Estimates, from a fitted model

Columns: ML-estimated band gap [electronvolts]; ML-estimated formation enthalpy [eV/atom]; ML-estimated heat conductivity [W/mK]; ML-estimated relative permittivity; ML-estimated atomic volume [Å³]
ZnEu2Ge2Se6O: 1.98 -1.31 1.02 11.0 25.3
BaSmB5O10: 5.63 -3.02 2.67 8.3 11.52
Ba7.92Sr0.08Al10B12O41: 5.44 -3.16 2.72 7.3 13.72
YKSe3O8: 4.58 -1.77 1.56 10.5 16.18
AgGd3SiS7: 2.62 -1.72 0.89 15.4 20.9
Ba2ZrTi0.2Ir0.8O6 (space group No. 14): 1.09 -2.91 2.95 24.9 13.89
Ba2YAsW2O12: 3.95 -2.75 1.82 13.7 14.08
tripotassium phosphate (K3PO4): 6.10 -2.52 1.57 6.9 16.42